Crystal & Space group & Functional & Result \\
\hline
C32H32CuN2O10 & P-1 & ML-HSE06 & estimated energy band gap 3.5 eV \\
K in the Ta matrix (T = 450 K) & - & ML-r2SCAN & free energy of grain boundary segregation -1.8 eV \\